Predictions of a model fitted to DFT for materials that may not exist.

Crystal & Method & Remark & Formation energy E$_{f}$ [eV/atom] \\
\hline
amorphous HZO (Zr:Hf = 88:12) & ML-r²SCAN+rVV10 & a learned potential made the glass & -3.67 \\
amorphous As75Al25 oxynitride with 40% N & ML-r²SCAN+rVV10 & a learned potential made the glass & -1.36 \\